{"formula": "Ca4Te3S", "sg": "R3m", "xc": "ML-r2SCAN+rVV10", "cohesive energy [eV/atom]": 4.17}